Estimates for ideal, clean interfaces

formula & functional & remark & work of separation [J/m²] \\
\hline
Ir3Si (001) (I4/mcm) grown on NiS (11-20) (R3m) & ML-r2SCAN+rVV10 & - & 2.71 \\
Rh (100) (Fm-3m) grown on PaAs (100) (Fm-3m) & ML-r2SCAN+rVV10 & - & 4.8 \\
Ni2Ge (001) (Pnma) grown on Sb2Te2Se (0001) (R-3m) & ML-r2SCAN+rVV10 & this method failed a lab check: work of separation & 1.33 \\
Ti (10-10) (P6_3/mmc) grown on FeRh (100) (Pm-3m) & ML-r2SCAN+rVV10 & - & 4.55 \\